{"compound": "Ni₆Co₉Ga₂V₄Sm₃", "space_group": "P4mm", "method": "ML-DFT (r2SCAN)", "Poisson ratio": 0.305}
{"compound": "Sn₂Pd₄MgY", "space_group": "Cmcm", "method": "ML-DFT (r2SCAN)", "Poisson ratio": 0.365}
{"compound": "CaGeSe₂", "space_group": "P4/mmm", "method": "ML-r2SCAN+rVV10", "Poisson ratio": 0.232}
{"compound": "NiPd₃Zr₄", "space_group": "Pm", "method": "ML-DFT (r2SCAN)", "Poisson ratio": 0.386}
{"compound": "Ti3Mo2Fe3", "space_group": "Pmmm", "method": "ML-DFT (r2SCAN)", "Poisson ratio": 0.294}
{"compound": "Ga3AsO6", "space_group": "P2/m", "method": "ML-DFT (r2SCAN)", "Poisson ratio": 0.297}
{"compound": "CoFe2(VO4)3", "space_group": "C2/c", "method": "ML-r2SCAN+U", "Poisson ratio": 0.322}
{"compound": "InCr₄B₆", "space_group": "Cmmm", "method": "ML-DFT (r2SCAN)", "Poisson ratio": 0.181}
{"compound": "TiU₂O₅", "space_group": "Pnma", "method": "ML-DFT (r2SCAN)", "Poisson ratio": 0.312}
{"compound": "InCrY₂S₅", "space_group": "P2", "method": "ML-DFT (r2SCAN)", "Poisson ratio": 0.266}
{"compound": "AgZnAu", "space_group": "Fddd", "method": "ML-DFT (r2SCAN)", "Poisson ratio": 0.406}
{"compound": "Ga₂NiMg", "space_group": "Cmcm", "method": "ML-DFT (r2SCAN)", "Poisson ratio": 0.297}
{"compound": "AlAg₄La₅", "space_group": "P2₁/m", "method": "ML-DFT (r2SCAN)", "Poisson ratio": 0.358}
{"compound": "Zr2Ni2Ir2P3", "space_group": "I-4m2", "method": "ML-DFT (r2SCAN)", "Poisson ratio": 0.326}
{"compound": "CoPtSn", "space_group": "Pnma", "method": "ML-DFT (r2SCAN)", "Poisson ratio": 0.363}
{"compound": "Al₂HfSrSi₄S₁₄", "space_group": "P-1", "method": "ML-r2SCAN+rVV10", "Poisson ratio": 0.263}
{"compound": "Cs3Ge8Si15", "space_group": "Pm-3n", "method": "ML-DFT (r2SCAN)", "Poisson ratio": 0.199}
{"compound": "Al₁₃In₂", "space_group": "P-1", "method": "ML-DFT (r2SCAN)", "Poisson ratio": 0.351}
{"compound": "Ir₉Ni₆Cu₁₀Ti₅Y₁₅", "space_group": "Cmmm", "method": "ML-DFT (r2SCAN)", "Poisson ratio": 0.333}
{"compound": "PdIr₅Ga₂", "space_group": "I4/mmm", "method": "ML-DFT (r2SCAN)", "Poisson ratio": 0.296}
{"compound": "Tb6Sm6RuW", "space_group": "Pmmm", "method": "ML-DFT (r2SCAN)", "Poisson ratio": 0.286}
{"compound": "Ba2HgAg3Sb4", "space_group": "P-4m2", "method": "ML-r2SCAN+rVV10", "Poisson ratio": 0.340}
{"compound": "Al₁₁Nb₄Mn₉Y₂Ca₄", "space_group": "I4/m", "method": "ML-DFT (r2SCAN)", "Poisson ratio": 0.222}
{"compound": "Ag₄Al₃BSe₄S₄", "space_group": "P2", "method": "ML-r2SCAN+rVV10", "Poisson ratio": 0.367}
{"compound": "Li2CrO4", "space_group": "Fd-3m", "method": "ML-DFT (r2SCAN)", "Poisson ratio": 0.243}
{"compound": "HgNb₂MnTi₂P", "space_group": "Cm", "method": "ML-DFT (r2SCAN)", "Poisson ratio": 0.297}
{"compound": "Mg3Zn6Ga2Mo9Au10", "space_group": "P1", "method": "ML-DFT (r2SCAN)", "Poisson ratio": 0.350}
{"compound": "C₁₄H₁₀Mg₂Se", "space_group": "P-1", "method": "ML-r2SCAN+rVV10", "Poisson ratio": 0.294}
{"compound": "Ti₂Ag₂Sr", "space_group": "C2/m", "method": "ML-DFT (r2SCAN)", "Poisson ratio": 0.324}
{"compound": "ZrFeF₇", "space_group": "P2₁", "method": "ML-r2SCAN+U", "Poisson ratio": 0.196}
{"compound": "AgCu₅Mn₁₂Zr", "space_group": "Imm2", "method": "ML-DFT (r2SCAN)", "Poisson ratio": 0.233}
{"compound": "RuNbGe", "space_group": "F-43m", "method": "ML-DFT (r2SCAN)", "Poisson ratio": 0.382}